Properties predicted by machine learning for possibly hypothetical materials (not calculations).

At the ML-r2SCAN meta-GGA level, CaZnGa3 in I4mm shows an interband ε2 (0.75 eV) of 20.8.
According to ML-r2SCAN+U, Lu10Ti5V3S2O30 in R3 has a vibrational free energy (50 K) of 65.2 meV/atom.
According to ML-r2SCAN+rVV10, C16H28Zn3N2O24 in C2/c has an elastic constant (C66) of 13.6 GPa.
According to ML-r2SCAN meta-GGA, a neutral Sc vacancy (V_{Sc}) in ZnScPS in R3m (in the scandium-rich limit) has a change of net moment of 0.49 μB.
At the ML-r2SCAN+rVV10 shifted to the HSE06 gap level, Li6H6B2O4Cl2 in Imm2 shows a Abbe number of 57.7.
According to ML-r2SCAN meta-GGA, Mg21Zn3Te8Se16 in P1 (at T = 300 K) has a median free path (heat carriers) of 118 nm.
According to ML-r2SCAN meta-GGA, LaAl4Si3 in P21/c has a sunlight absorbed by an opaque piece of 41.4 %.
According to ML-r2SCAN meta-GGA, Ag6YF12 in P-1 has a cohesive energy with spin-orbit coupling of 3.55 eV/atom.
At the ML-r2SCAN+U level, Sm2Zn(SeO4)2(TeO3)2 in P-1 shows a vibrational free energy (1000 K) of -245 meV/atom.
At the ML-HSE06 hybrid DFT level, ordered Ba0.5Ca0.5Cd2P2 in P21 shows a refractive index of 3.11.
According to ML-r2SCAN meta-GGA, LaCuAuIn in F-43m has an interband ε2 (0.5 eV) of 43.6.
According to ML-r2SCAN+SOC, CaSm2SnO6 in R-3 has a conduction spin splitting coefficient α of 0.0000 eV Å.
According to ML-r2SCAN with HSE06's shift, a-Zr0.54Hf0.38Ba0.08O0.92N0.67 (remark: a learned potential made the glass; this method failed a lab check) has a refractive index at 633 nm of 2.446.
At the ML-r2SCAN meta-GGA level, Al16GaSb in C2/m shows a magnetic moment of 0.000 μB/atom.
According to ML-r2SCAN meta-GGA, Zr4Cu3BSbTe5 in Amm2 has an absorption of a small sphere in water (700 to 1350 nm) of 4.92 μm²/μm³.
At the ML-r2SCAN+SOC level, Tl3YAc2S6 in C2/m shows a conduction spin splitting coefficient α of 0.0000 eV Å.